ML estimates for possibly hypothetical materials.

tetragonal Cs2NiAl7 intermetallic (space group P-4m2) by ML-r²SCAN -> spectral extent of optical hyperbolicity 0.00 eV
triclinic Pd2Pt2Ag5 intermetallic (space group P-1) by ML-r²SCAN -> spectral extent of optical hyperbolicity 0.00 eV